Estimated by a model fitted to DFT

ZrO2 [P42/nmc], Ga migration by the vacancy mechanism, tetragonal, on O's site, paired with a vacancy of O, charge -1 / ML-HSE06 / migration barrier: 2.83 eV